Estimated by a model fitted to DFT

compound  method  remark  work of separation [J/m²]
Fd-3m LaRu2(111) on Pnma SrCaGe(001)  ML-estimated r²SCAN+rVV10  this method failed a lab check: work of separation  1.71
Cmcm YSi(001) on P63/mmc Er(0001)  ML-estimated r²SCAN+rVV10  -  2.23
delafossite PtCoO2 (0001) on monoclinic ZrTe3 (001)  ML-estimated r²SCAN+rVV10  -  2.64
I-42d AgGaS2(110) on P21/c NdPO4(010)  ML-estimated r²SCAN+rVV10  -  0.69
cubic ScPt3 (100) on normal spinel MgIn2S4 (100)  ML-estimated r²SCAN+rVV10  this method failed a lab check: work of separation  1.9
orthorhombic Ir2Si (100) on tetragonal Sr2TiO4 (001)  ML-estimated r²SCAN+rVV10  this method failed a lab check: work of separation  1.65
cubic Pd3Sn (100) on tetragonal PbTiO3 (100)  ML-estimated r²SCAN+rVV10  this method failed a lab check: work of separation  1.78
Pm-3m ScRh3(111) on Pna21 BeSiN2(100)  ML-estimated r²SCAN+rVV10  this method failed a lab check: work of separation  3.29
tetragonal TaP (001) on 3R-CuCrO2 (1-102)  ML-estimated r²SCAN+rVV10  this method failed a lab check: work of separation  2.79
orthorhombic Pd7Se4 (010) on orthorhombic NiSi (001)  ML-estimated r²SCAN+rVV10  -  2.81
hexagonal NiSb (10-11) on B1 LiF (100)  ML-estimated r²SCAN+rVV10  this method failed a lab check: work of separation  0.59
P6/mmm MgB2(0001) on P-6m2 WC(10-10)  ML-estimated r²SCAN+rVV10  -  4.51
tetragonal HfSiS (001) on matlockite-type BaHCl (001)  ML-estimated r²SCAN+rVV10  this method failed a lab check: work of separation  0.26
body-centered cubic Ag3PO4 (100) on orthorhombic SrHfO3 (101)  ML-estimated r²SCAN+rVV10  -  1.64
cubic ScPt (111) on β-BeO2H2 (011)  ML-estimated r²SCAN+rVV10  this method failed a lab check: work of separation  0.98
hexagonal NbSi2 (10-10) on cubic CdF2 (110)  ML-estimated r²SCAN+rVV10  this method failed a lab check: work of separation  1.95
Fm-3m Pt(111) on Pnnm Zr2Se(100)  ML-estimated r²SCAN+rVV10  -  3.53
Ag(111) on ZnGa2O4(001) (spinel structure)  ML-estimated r²SCAN+rVV10  this method failed a lab check: a work of adhesion's change between two substrates  1.07
orthorhombic perovskite NdScO3 (001) on rhombohedral Ba3As2O8 (01-12)  ML-estimated r²SCAN+rVV10  -  1.38
C2/c Ta2O5(100) on R-3m Sr3V2O8(0001)  ML-estimated r²SCAN+rVV10  -  0.92
rhombohedral SrSn2As2 (0001) on tetragonal ZrSiSe (001)  ML-estimated r²SCAN+rVV10  -  0.4
P-6m2 WC(11-20) on Pm-3m MgPd(111)  ML-estimated r²SCAN+rVV10  -  3.17
F-43m NiMnSb(110) on I-42d CuAlTe2(110)  ML-estimated r²SCAN+rVV10  this method failed a lab check: work of separation  1.48
orthorhombic Si2CN4 (100) on orthorhombic Sr3GeO (010)  ML-estimated r²SCAN+rVV10  -  1.66